Within ML-r²SCAN, RbLaPtO3 in C2/m is found to have a CBM effective mass of 0.50 m₀.
Within ML-r2SCAN+rVV10, HoMg2ScO5 in Immm is found to have a CBM effective mass of 0.72 m₀.
TiHf7O16 in Immm was studied in ML-r²SCAN, where its CBM effective mass equals 7.5 m₀.
Within ML-r2SCAN+rVV10, (H3O)Al(H5O2)F5·2H2O in Pc is found to have a CBM effective mass of 0.57 m₀.
Within ML-r2SCAN+rVV10, UI2Br2 in C2/c is found to have a CBM effective mass of 9.3 m₀.
Within ML-r2SCAN+rVV10, ScAgTe2 in P3m1 is found to have a CBM effective mass of 0.92 m₀.
Al3SbO6 in Pnma was studied in ML-r2SCAN+U, where its CBM effective mass equals 0.94 m₀.
Within ML-r²SCAN, K6FeH8 in Fm-3m is found to have a CBM effective mass of 0.93 m₀.